- CdMgS (Cd fraction 0.9375)/HgZnTe (Hg fraction 0.0625) grown on CdSe0.875Te0.125(001): ML-HSE06 + spin-orbit coupling (remark: this method failed a lab check) Ev(Cd0.9375Mg0.0625S) - Ev(Hg0.0625Zn0.9375Te) -1.21 eV
- orthorhombic InPO4 (010)/cubic Gd2O3 (110): ML-r2SCAN+rVV10 (remark: this method failed a lab check) work per unit area to separate the interface into two free surfaces 1.30 J/m2
- amorphous 44.9Al2O3·46.4SiO2·8.7TiO2: ML-HSE06 (remark: a learned potential made the glass) predicted bandgap with tail states 4.61 eV
- cubic GaAs (110)/trigonal SrZn2As2 (10-11) heterointerface: ML-r2SCAN+rVV10 with HSE06 band edges Ev(GaAs) - Ev(SrZn2As2) -0.56 eV
- ZrS3 monolayer/Co (10-10) interface: ML-r2SCAN+rVV10 with HSE06 band edges (remark: this method failed a lab check) Schottky barrier height for electrons 0.22 eV
- Sb (0001)/PtCoO2 (11−20) stack: ML-r2SCAN+rVV10 (remark: this method failed a lab check) reversible work per unit area to separate the interface into two free surfaces 1.12 J/m2
- RbH2PO2 (space group C2/c): ML-HSE06 predicted bandgap 6.82 eV
- ZrO2–crystalline HfTa interface: ML-r2SCAN (remark: a learned potential made the glass; this method failed a lab check) metal gate effective work function 3.63 eV